Every entry in this file is a machine-learned estimate of what the listed functional would return, not a calculated or measured result. Some random noise has been added.

The short answer is that the surrogate HSE06 pairing energy (neutral defects, > 0 is attractive) for a beryllium–lithium defect pair (Be_Si–Liᵢ) in zinc-blende Si₀.₅Ge₀.₅ (alloy in an ordered configuration) is about 1.7 eV.
The table lists the surrogate HSE06 Eb for neutral pair from neutral constituents (> 0 is attractive) for an As–Co defect pair (As_O–Co_i) in quartz-type GeO2 as 3.5 eV.
Within the surrogate r²SCAN approximation, the dopant segregation energy (positive if the dopant prefers the semiconductor interior to every interface site) for Co at an interstitial site at the Hf$_5$Si$_3$/SiGe(110) interface (remark: an idealized interface) takes the value about -2.2 eV.
With exchange and correlation described by surrogate HSE06, the E_b for neutral defects (energy cost of separating the pair) for Sr on Si's site next to interstitial Ni in diamond cubic Si (Fd-3m) is 2.05 eV.
Checked the surrogate HSE06 total vacancy-dopant binding energy for a single CSV defect in diamond cubic Si (Fd-3m) (remark: all defects neutral) and got about 3.56 eV.
According to surrogate HSE06, the Eb for neutral defects (energy released on pairing) for S on O's site next to Sb on O's site in wurtzite BeO (P63mc) equals about 0.76 eV.
System: the Te_Si substitutional defect at the boundary between Si(100) and a film of a-Zr$_{0.9}$Al$_{0.1}$O$_{1.95}$ (remark: an idealized interface; a learned potential made the glass); functional: surrogate r²SCAN; segregation energy per atom (most stable interface position minus a position inside the semiconductor): -1.0 eV.
For Cl on Te's site next to Cu on Cd's site in zinc-blende CdTe (F-43m), the surrogate HSE06 binding energy (positive if they attract) (between neutral defects) is 0.8 eV.
Our surrogate r2SCAN+rVV10 estimate of the relaxed film-substrate work of separation for the Au(001)/Ta$_2$B(101) (CuAl2 type) interface with N at 7.7 atoms per nm² (remark: this method has passed no lab check, and failed one on pairs that react) is 1.8 J/m².
